Neural-network predictions (not simulated directly)

formula	space group	functional	estimated band gap E_g [eV]
KLiSO3·2H2O	P1	ML-HSE	6.25
C10H7Br5O2	Cc	ML-HSE	4.26
Zr4Pt2H9	P-1	ML-HSE	0.00
KGdCO3F2	Fddd	ML-HSE	6.91
CaY2O4	P3m1	ML-HSE	5.20
RaTiN2	I-42d	ML-HSE	2.64
ScLi4KSiO7	P-1	ML-HSE	5.58
Zr4YKFr2I8Br10	Imm2	ML-HSE	1.08
MoHfO4	C2	ML-HSE	1.31
KTlBaH6	P312	ML-HSE	2.46
dibismuth trimolybdenum dodecaoxide	Pba2	ML-HSE	3.90
Al6Ga2SbP7	P-1	ML-HSE	1.84
Th2O2(CN2)	C2/m	ML-HSE	4.30
Rh2ZrSi2	I4/mmm	ML-HSE	0.00
Sr3Te2Br2	R-3m	ML-HSE	3.15
BeGeAsSb	Cc	ML-HSE	0.80